Estimates, from a fitted model

For each compound: ML-estimated hardness H [GPa]; ML-estimated mean atomic volume [Å³]; ML-estimated ΔH_f [eV/at.]
WB3.864C0.336 = 31 8.28 -0.24
Ti0.7W0.3C = 35 10.26 -0.77
Sc0.68Yb0.32BO3 = 10 10.54 -3.4
Rh0.8411Fe0.1369Ru0.026Pt0.006Ni0.006As = 7.5 15.26 -0.46
Nb2.1Zr0.9B4 = 22 10.78 -0.9
Li0.97Al0.03Zn2 = 3.1 15.02 -0.18
ScWB4 = 28 9.45 -0.72
Ti0.3W0.7C = 29 10.30 -0.41
Cu0.027Ag0.003Te2.94As1.94 = 1.4 28.4 -0.05
Ti0.48W0.52C = 29 10.15 -0.60
Ta0.91Re0.09 = 3.9 17.78 -0.09
Sm0.95Gd0.05O0.7H1.6 = 5.7 11.98 -1.8
Sc2IrAu5B [Fm-3m] = 4.3 15.92 -0.57
NiGdCuS3 [Pnma] = 2.9 18.05 -1.2
Ni0.03Cr0.97AsCo = 7.2 12.93 -0.28
AlAs0.85N0.15 [F-43m] = 6.1 20.4 -0.65
YP3C = 6.0 17.78 -0.52
Ta0.99Re0.01 = 1.2 18.06 -0.03
Tm3Ge2Al = 5.1 21.8 -0.8
Y3B2PdW = 7.6 18.55 -0.48
InGa(LiS2)2 = 2.4 21.2 -1.2
Ga17Pt10 = 5.7 16.28 -0.60
Co0.75Cu4.25O10As2 = 5.4 11.97 -1.2
Ca2YbTaO6 = 9 12.82 -3.5
ErTi5Ni2Ge5 = 6.8 15.92 -0.72
SrErZnBO5 [P4mm] = 7.8 11.83 -3.0
La2CdGe2 [P4/mbm] = 3.9 25.7 -0.78
FeSb4 = 3.3 23.4 -0.05
Cs2TeI0.6Cl5.4 [Fm-3m] = 0.8 33.2 -1.4
Ho3NiB7 = 20 11.26 -0.68
NbC0.744B0.186 [Fm-3m] = 21 11.28 -0.74
HfMo = 2.6 18.51 -0.14